ML-r2SCAN predicts that cubic Cr2MnO2S2 (F-43m) (at a temperature of 300 K) has a lattice thermal conductivity κ_l in the absence of isotopic disorder of 17.1 W m-1 K-1. ML-r2SCAN gives monoclinic Au3BiO6 (C2/m) (at a temperature of 300 K) a lattice thermal conductivity κ_l in the absence of isotopic disorder of 3.5 W m-1 K-1. ML-r2SCAN+U predicts that K2NiW2O8 (Cmce) has a m_h* of 8.2 mₑ. ML-r2SCAN predicts that the (03-32) face of trigonal strontium pyroniobate (Sr2Nb2O7) (P321) has an ionization energy of 6.29 eV.